C4 Ti1 Zr5 (space group C2/m, #12) was studied in ML-r2SCAN, where its fraction of daylight transmitted by a 10-nm-thick film equals 32.3 %.